A fitted model's guesses for possibly hypothetical materials (not first-principles results).

## Na5La2CoP2IO16 in P312
ML-HSE06 with spin-orbit coupling where it matters, over all directions results
effective mass of electrons: 1.31 m_e

## CaLaGaO4 in Pnma
ML-DFT (r2SCAN) results
effective mass of electrons: 0.49 m_e

## InNbMoO7 in P-3
ML-r²SCAN+rVV10 results
effective mass of electrons: 2.05 m_e

## TlHfO(AsO4) in P4_1
ML-DFT (r2SCAN) results
effective mass of electrons: 1.10 m_e

## C12H8Br2CoN4 in Pnnm
ML-r²SCAN, without spin-orbit coupling, over all directions results
effective mass of electrons: 8.0 m_e

## Cs2LiInF6 in Fm-3m
ML-r²SCAN+rVV10 results
effective mass of electrons: 0.62 m_e

## KBaPdTaO6 in Pnnm
ML-r²SCAN+rVV10 results
effective mass of electrons: 0.48 m_e

## Ba8H2As4O in I4/mmm
ML-r²SCAN+rVV10 results
effective mass of electrons: 0.41 m_e